A neutral oxygen monovacancy (VO) in FrTaB2O6 (Pmn21) (O-rich conditions) was studied in ML-DFT-r2SCAN, where its formation energy equals 5.85 eV.
A neutral Li vacancy in LiAlP2Se6 (P-31c) (Li-rich) was studied in ML-DFT-r2SCAN, where its formation energy equals 3.40 eV.
A neutral Sn vacancy in Ti10CuSn7 (P-31m) (Sn-rich) was studied in ML-DFT-r2SCAN, where its formation energy equals 3.04 eV.
A neutral Ga vacancy in BeGaSiP3 (P21) (Ga-rich) was studied in ML-r2SCAN+rVV10, where its formation energy equals 4.41 eV.
Within ML-DFT-r2SCAN, a neutral platinum monovacancy (VPt) in Nb3Ge6IrPt2 (Cmme) (Pt-rich conditions) is found to have a formation energy of 1.50 eV.
Within ML-DFT-r2SCAN, a neutral zirconium monovacancy (VZr) in Hf6Zr9Ge2B13 (Immm) (Zr-rich conditions) is found to have a formation energy of 4.12 eV.
Within ML-DFT-r2SCAN, a neutral S vacancy in Cs2TeS3 (P21/c) (S-rich) is found to have a formation energy of 1.07 eV.
A neutral oxygen monovacancy (VO) in YSc2ZrO (P4/mmm) (O-rich conditions) was studied in ML-DFT-r2SCAN, where its formation energy equals 6.77 eV.
Within ML-DFT-r2SCAN, a neutral platinum monovacancy (VPt) in Ca7Pt3 (P63mc) (Pt-rich conditions) is found to have a formation energy of 2.32 eV.
Within ML-DFT-r2SCAN, a neutral arsenic monovacancy (VAs) in Al2Ga2As3P3 (P1) (As-rich conditions) is found to have a formation energy of 3.18 eV.
A neutral selenium monovacancy (VSe) in LuMo3Se3 (P63/m) (Se-rich conditions) was studied in ML-DFT-r2SCAN, where its formation energy equals 3.40 eV.
Within ML-DFT-r2SCAN, a neutral gallium monovacancy (VGa) in ScMgZnGa (F-43m) (Ga-rich conditions) is found to have a formation energy of 1.52 eV.
Within ML-DFT-r2SCAN, a neutral cobalt monovacancy (VCo) in Cr3S4-type Co3Se4 (Co-rich conditions) is found to have a formation energy of 0.66 eV.
A neutral nickel monovacancy (VNi) in NiHf5 (Cmmm) (Ni-rich conditions) was studied in ML-DFT-r2SCAN, where its formation energy equals 1.93 eV.
A neutral Hf vacancy in HfSeS (P21/m) (Hf-rich) was studied in ML-r2SCAN+rVV10, where its formation energy equals 7.50 eV.
Within ML-DFT-r2SCAN, a neutral selenium monovacancy (VSe) in Ge2Se5 (P2/c) (Se-rich conditions) is found to have a formation energy of 0.74 eV.
Within ML-DFT-r2SCAN, a neutral iridium monovacancy (VIr) in BaIr4B4 (P42/n) (Ir-rich conditions) is found to have a formation energy of 2.63 eV.
A neutral Ra vacancy in Ra2SrTi2O7 (I4/mmm) (Ra-rich) was studied in ML-DFT-r2SCAN, where its formation energy equals 8.33 eV.
Within ML-DFT-r2SCAN, a neutral Pd vacancy in CdPd2Te6 (C2/m) (Pd-rich) is found to have a formation energy of 1.80 eV.
A neutral rhodium monovacancy (VRh) in MgTiCoRh (F-43m) (Rh-rich conditions) was studied in ML-DFT-r2SCAN, where its formation energy equals 2.66 eV.
A neutral platinum monovacancy (VPt) in MgPt2O3 (P31m) (Pt-rich conditions) was studied in ML-DFT-r2SCAN, where its formation energy equals -0.14 eV.
A neutral silver monovacancy (VAg) in Ca9Zn5GaAg3 (P42/mmc) (Ag-rich conditions) was studied in ML-DFT-r2SCAN, where its formation energy equals 0.67 eV.
A neutral nitrogen monovacancy (v_N) in Ti4VN5 (I4/m) (N-rich conditions) was studied in ML-DFT-r2SCAN, where its formation energy equals 2.78 eV.
Within ML-DFT-r2SCAN, a neutral scandium monovacancy (VSc) in Sc3Hf2Sn3 (Cmcm) (Sc-rich conditions) is found to have a formation energy of 2.11 eV.